Estimates for ideal, clean interfaces

Within surrogate r2SCAN+rVV10, tetragonal CoSn2(101) deposited on tetragonal LaCuOSe(101) (remark: this method failed a lab check: work of separation) is found to have a work of separation of 0.69 J m-2.
rhombohedral Sb(01-15) deposited on hexagonal CdSe(10-10) was studied in surrogate r2SCAN+rVV10 (remark: this method failed a lab check: work of separation), where its work of separation equals 0.44 J m-2.
cubic Laves phase ScNi2(110) deposited on SiO2(100) [P41212] was studied in surrogate r2SCAN+rVV10 (remark: this method failed a lab check: work of separation), where its work of separation equals 3.45 J m-2.
Within surrogate r2SCAN+rVV10, Fddd TiGe2(111) on P-6m2 NbN(10-11) is found to have a work of separation of 2.91 J m-2.
trigonal PtSe2(0001) deposited on cubic MgPd(110) was studied in surrogate r2SCAN+rVV10, where its work of separation equals 1.26 J m-2.
cubic ZnS(100) deposited on cubic AlP(100) was studied in surrogate r2SCAN+rVV10, where its work of separation equals 2.78 J m-2.
cubic ZrMo2(110) deposited on spinel MgSc2S4(110) was studied in surrogate r2SCAN+rVV10 (remark: this method failed a lab check: work of separation), where its work of separation equals 2.43 J m-2.
cubic TbHg(110) deposited on rutile IrO2(110) was studied in surrogate r2SCAN+rVV10, where its work of separation equals 4.18 J m-2.
Within surrogate r2SCAN+rVV10, orthorhombic TiSi(001) deposited on TiSi2(001) [Cmcm] is found to have a work of separation of 2.8 J m-2.
Within surrogate r2SCAN+rVV10, tetragonal Ti4O5(001) deposited on α-Ta(100) is found to have a work of separation of 3.02 J m-2.
hexagonal Ti(10-11) deposited on loellingite FeAs2(001) was studied in surrogate r2SCAN+rVV10 (remark: this method failed a lab check: work of separation), where its work of separation equals 4.46 J m-2.
Within surrogate r2SCAN+rVV10, tetragonal PdHg(110) deposited on rhombohedral NaHF2(01-12) (remark: this method failed a lab check: work of separation) is found to have a work of separation of 0.25 J m-2.
Within surrogate r2SCAN+rVV10, Al(001) on SiC(10−10) (4H type) (remark: this method failed its lab check) is found to have a work of separation of 2.95 J m-2.
Sc(0001) on andalusite-type Al2SiO5(001) was studied in surrogate r2SCAN+rVV10 (remark: this method failed a lab check: a work of adhesion's change between two substrates), where its work of separation equals 2.34 J m-2.
Within surrogate r2SCAN+rVV10, rhombohedral Pt2Te3(0001) deposited on cubic FeNi3(100) is found to have a work of separation of 1.92 J m-2.
trigonal CaMg2N2(0001) deposited on α-SrBr2(100) was studied in surrogate r2SCAN+rVV10, where its work of separation equals 0.49 J m-2.
trigonal ZrTe2(0001) deposited on cubic CoSi(111) was studied in surrogate r2SCAN+rVV10, where its work of separation equals 1.28 J m-2.
tetragonal AgLaOS(102) deposited on cubic LiI(110) was studied in surrogate r2SCAN+rVV10, where its work of separation equals 0.68 J m-2.
cubic AuZn(111) deposited on fcc Pt(111) was studied in surrogate r2SCAN+rVV10, where its work of separation equals 3.4 J m-2.
fcc Co(110) deposited on cubic LaS(100) was studied in surrogate r2SCAN+rVV10, where its work of separation equals 1.95 J m-2.
monoclinic BiVO4(110) deposited on cubic Rb2O(110) was studied in surrogate r2SCAN+rVV10, where its work of separation equals 1.33 J m-2.
Within surrogate r2SCAN+rVV10, P-3m1 SrMg2N2(0001) on I-42d CuGaS2(101) is found to have a work of separation of 1.14 J m-2.
Pm-3m TmAu(110) on Fd-3m ScNi2(100) was studied in surrogate r2SCAN+rVV10, where its work of separation equals 2.94 J m-2.
Within surrogate r2SCAN+rVV10, hexagonal Hf5Ge3(10-10) deposited on fcc Pb(100) is found to have a work of separation of 2.19 J m-2.